Machine-learning estimates for known or invented materials (not simulated directly)

Sr10Sb4O3 [I4/mmm] / ML-r2SCAN+rVV10 / CIELAB lightness: 50.5
Y2Ni2Sb [P4/mbm] / ML-r²SCAN / CIELAB lightness: 78.3
BZn2Al6 [P-62m] / ML-r²SCAN / CIELAB lightness: 91.6
LaCu5Ga2 [Immm] / ML-r²SCAN / CIELAB lightness: 84.9
BeCeIr2 [P4/mmm] / ML-r²SCAN / CIELAB lightness: 78.7
RhPt6Ag [P4/mmm] / ML-r²SCAN / CIELAB lightness: 88.7
Y6MgIn [P4/mmm] / ML-r²SCAN / CIELAB lightness: 77.8
GaNi7TeAs2Se [Pc] / ML-r²SCAN / CIELAB lightness: 78.5
LaCuGe3 [I4mm] / ML-r²SCAN / CIELAB lightness: 82.7
BaCaGa3 [Cmcm] / ML-r²SCAN / CIELAB lightness: 72.6
La3Tl5 [Cmcm] / ML-r²SCAN / CIELAB lightness: 79.5
SrScAg2Bi2 [P-3m1] / ML-r²SCAN / CIELAB lightness: 74.9
GaNbIn [I4mm] / ML-r²SCAN / CIELAB lightness: 75.9
Pt2Si [I4/mmm] / ML-r²SCAN / CIELAB lightness: 82.2
Nb4MoRu [P4/mmm] / ML-r²SCAN / CIELAB lightness: 83.0
SbIn5Te4 [I4/m] / ML-r²SCAN / CIELAB lightness: 79.6
V12GeSbPd2 [P-1] / ML-r²SCAN / CIELAB lightness: 82.2
SrAl3Cu5Ru2 [P-6m2] / ML-r²SCAN / CIELAB lightness: 80.4
BaPd3P3 [Pm-3n] / ML-r²SCAN / CIELAB lightness: 83.0
Sr8Zr6SnBi3Pd2 [I4/m] / ML-r²SCAN / CIELAB lightness: 71.9
YNiW2Si2 [R-3m] / ML-r²SCAN / CIELAB lightness: 76.9
Nb3N2 [R-3c] / ML-r²SCAN / CIELAB lightness: 78.2
FeNi2Mn [Pmmn] / ML-r²SCAN / CIELAB lightness: 80.3
Na2Eu2Nb3O10 [I4/mmm] / ML-r²SCAN / CIELAB lightness: 36.1